All results below come from a machine-learned surrogate that estimates what the named method would give; none is a calculation or measurement. Some random noise has been added.

Going by ML-predicted HSE06 hybrid DFT, the binding energy (positive if bound) for neutral pair from neutral constituents for Fe on Be's site next to Mo on Be's site in wurtzite BeO (P63mc) should be 2.39 eV.
Next is the carbon-hydrogen pair (C_{i}–H_{i}) in zinc-blende aluminium arsenide (F-43m, #216), where ML-predicted HSE06 hybrid DFT puts the binding energy of the complex (positive means attraction) for neutral defects at 3.4 eV.
We report the ML-predicted HSE06 hybrid DFT binding energy (positive if they attract) (between neutral defects) for a defect pair of a Ta-on-B substitution and an interstitial Cl atom (Ta$_{\mathrm{B}}$–Cl$_{\mathrm{i}}$) in h-BN (P6$_3$/mmc, #194) as about 4.90 eV.
For a system consisting of Na incorporated on the Sc sublattice neighboring the Ta interstitial in cubic scandium oxide (Ia-3), the ML-predicted HSE06 hybrid DFT binding energy Eb (energy cost of separating the pair) for neutral pair from neutral constituents is about 6.92 eV.
For a system consisting of H_N-H_N in BN (F-43m), the ML-predicted HSE06 hybrid DFT complex binding energy (neutral defects, positive means attraction) is about 0.1 eV.
Turning to Ag substituting for W neighboring vanadium substituting for W in 2H-tungsten(IV) selenide, the ML-predicted HSE06 hybrid DFT binding energy of the complex for neutral defects (isolated defects minus complex) amounts to 0.6 eV.
In the ML-predicted HSE06 hybrid DFT description of a defect pair of Co at an interstitial site and a missing O atom in corundum (Al$_{2}$O$_{3}$), the pairing energy (> 0 is attractive) for neutral defects is about 4.29 eV.
The table lists the ML-predicted HSE06 hybrid DFT complex binding energy (neutral defects, positive = bound) for Zn replacing In neighboring a Sc interstitial defect in zincblende InP (F-43m, cubic) as 1.7 eV.
Using ML-predicted HSE06 hybrid DFT, we find that the pair binding energy (isolated defects minus complex) for neutral pair from neutral constituents for a vacancy of F next to H on F's site in CaF2 (Fm-3m) is 2.5 eV.
Method: ML-predicted HSE06 hybrid DFT; property: association energy (positive if bound) for neutral pair from neutral constituents; structure: a vacancy of O next to F on O's site in HfSiO4 (I41/amd); value: 0.8 eV.
Question: For a defect pair of the Fe interstitial and the Sc interstitial in θ-Al₂O₃, what is the pairing energy (energy released on pairing) for neutral defects in ML-predicted HSE06 hybrid DFT? Answer: about 0.9 eV.
The ML-predicted HSE06 hybrid DFT functional places the binding energy of the complex for neutral pair from neutral constituents (energy released on pairing) for La on Ce's site next to interstitial W in ceria (CeO2) (Fm-3m) at about 0.9 eV.
Within the ML-predicted HSE06 hybrid DFT approximation, the binding energy (positive if they attract) (between neutral defects) for cobalt at an interstitial site paired with hafnium at an interstitial site (Co(i)–Hf(i)) in tetragonal strontium titanate takes the value about 0.20 eV.
Using ML-predicted HSE06 hybrid DFT, we find that the binding energy (positive if bound) for neutral pair from neutral constituents for the chlorine–yttrium complex (Cl_O–Y_La) in hexagonal La2O3 (P-3m1) is 0.8 eV.
For the binding energy (positive = bound) for neutral defects for Si(N)–Nb(B) in zincblende BN, the ML-predicted HSE06 hybrid DFT value is 3.66 eV.
Q: What is the ML-predicted HSE06 hybrid DFT binding energy (positive if they attract) (between neutral defects) for substitutional Ge on the Zn site complexed with Co in an interstitial position in ZnSe (zinc selenide)? A: 1.4 eV.
Modelling an added O atom on top of the layer adjacent to S on the Se sublattice in WSe$_2$ monolayer with ML-predicted HSE06 hybrid DFT, one finds that the pair stabilization energy (energy saved by combining two neutral defects into a neutral complex) is about 0.8 eV.
